Approximate values from a learned model (not first-principles results).

ML-r2SCAN+rVV10 gives ThHSeI (#160) an electron band mass of 1.42 m_e.
ML-r2SCAN+rVV10 predicts that YPt3(100) on a tungsten disulfide (0001) substrate (remark: this method failed a lab check) has a work of separation per unit area of 1.29 J m⁻².
ML-DFT-r2SCAN predicts that a BeAu contact on β-Ga2O3(100) has an areal energy density of the interface of -2.43 J m⁻².
ML-r2SCAN+rVV10 gives a-In2O3-ZnO-Ga2O3 (38.7 mol% ZnO and 18.5 mol% Ga2O3, balance In2O3) (remark: a learned potential made the glass) an energy of formation of -1.78 eV per atom.
ML-r2SCAN+rVV10 predicts that a-Ga2O3-SnO2-WO3 (molar ratio 30.7:53.6:15.7) (remark: a learned potential made the glass) has an energy of formation of -1.91 eV per atom.
ML-r2SCAN+rVV10 gives amorphous Zn51Hf49 oxynitride with 10% N (remark: a learned potential made the glass) a mass per unit volume of 7.96 g/cc.
ML-DFT-r2SCAN gives RuNb2Mn3 (103) (#123) a vacuum work function of 4.47 eV.
ML-DFT-r2SCAN gives AlV on amorphous Al2O3 with 4.5 O/nm² between them (remark: a learned potential made the glass; this method failed a lab check) an effective gate work function φm,eff of 3.93 eV.
ML-r2SCAN with HSE06 band edges gives a substitutional Au impurity at the Se site (AuSe) in HgBeSe2 (#122) (at the allowed chemical potentials that minimize its formation energy) (remark: further charges may be stable) a defect formation enthalpy with the Fermi energy at midgap of 1.49 eV.
ML-r2SCAN+D4 gives Mn3Rh2Se8 (10-1) (#12) a surface energy per unit area of 0.47 J m⁻².
ML-DFT-r2SCAN predicts that a neutral missing N atom (VN) in Sr3AsN (#74) (nitrogen chemical potential at its upper limit) has a formation enthalpy of 2.72 eV.
ML-r2SCAN+rVV10 gives VInGa11Bi4Te16 (#63) a shear modulus G of 17.6 GPa.
ML-HSE06 on a learned potential's paths predicts that Se vacancy hopping in Ba3HfSe5 (#15) (ion charge: -2, path: the easiest) has a diffusion energy barrier of 1.01 eV.
ML-HSE06 + spin-orbit coupling gives GaN/In0.125Al0.5625Ga0.3125N on AlN(10−10) (remark: this method failed a lab check) a conduction-band offset (In0.125Al0.5625Ga0.3125N minus GaN) of 0.16 eV.
ML-r2SCAN+rVV10 with HSE06 band edges predicts that nickel disilicide (111)/1L-GeSe (remark: this method failed a lab check) has a Schottky barrier Φn of 1.02 eV.
ML-DFT-r2SCAN gives a Pd5B2 contact on indium arsenide (110) an areal energy density of the interface of 0.47 J m⁻².
ML-r2SCAN+rVV10 with HSE06 band edges gives antisite Cd on the Se sublattice (CdSe) in Mg9Zn2CdSe12 (#215) (remark: further charges may be stable) an ε(1+/0) − Ev of 2.11 eV.
ML-r2SCAN+rVV10 with HSE06 band edges gives a substitutional F atom (FSe) in Se (#152) (at the allowed chemical potentials that minimize its formation energy) (remark: further charges may be stable) a defect formation enthalpy with the Fermi energy at midgap of 1.11 eV.
ML-DFT-r2SCAN gives Y3Co2Pt3 (#38) a formation enthalpy of -0.82 eV per atom.
ML-DFT-r2SCAN predicts that a neutral missing Al atom (VAl) in Mo4Al3B2 (#123) (aluminum chemical potential at its upper limit) has a formation enthalpy of 1.29 eV.
ML-DFT-r2SCAN predicts that amorphous SiO2/HfO2 with an oxide layer of 50% Nb and 50% Cs (remark: a learned potential made the glass; this method failed a lab check; the HfO2 is largely crystalline) has a shift in threshold voltage of -1.217 V.
ML-DFT-r2SCAN gives a-TeO0.84N0.77 (remark: a learned potential made the glass) a low-frequency dielectric constant of 22.8.
ML-r2SCAN with hybrid band edges gives a-Hf0.8Nb0.2O2.1/germanium (remark: a learned potential made the glass; this method failed a lab check) a conduction band discontinuity (Hf0.8Nb0.2O2.1 relative to Ge) of 1.99 eV.
ML-r2SCAN+rVV10 gives Rb3LaY2S6 (#14) a formation enthalpy of -2.17 eV per atom.
ML-r2SCAN+rVV10, without spin-orbit coupling, averaged at 300 K, over all directions gives NdBCSe (#64) a ⟨mh*⟩ of 0.45 m_e.
ML-DFT-r2SCAN gives a zirconium carbide contact on silicon(111), with segregated S an areal energy density of the interface of 0.36 J m⁻².
ML-DFT-r2SCAN gives LaCuGe (#186) a predicted band gap Eg of 0.00 eV.
ML-DFT-HSE06 gives antisite Sr on the Zr sublattice (SrZr) in Sr2Zr2O7 (#74) (remark: further charges may be stable) an ε(0/1−) − Ev of 0.81 eV.
ML-DFT-r2SCAN gives Fe64B20Co10Hf6 amorphous alloy (remark: a learned potential made the glass) a mass per unit volume of 8.26 g/cc.
ML-HSE06 + spin-orbit coupling gives the indium phosphide–In0.375Al0.625As0.6875P0.3125 heterointerface, pseudomorphic on GaAs(001) (remark: this method failed a lab check) a valence-band offset (InP minus In0.375Al0.625As0.6875P0.3125) of 0.05 eV.
ML-DFT-r2SCAN predicts that a-Si46Mo29W25 (remark: a learned potential made the glass) has an energy of formation of -0.02 eV per atom.
ML-r2SCAN+rVV10 predicts that the zinc metatitanate (0001)/ruthenium(0001) interface (remark: this method failed a lab check) has an interface separation energy of 1.36 J m⁻².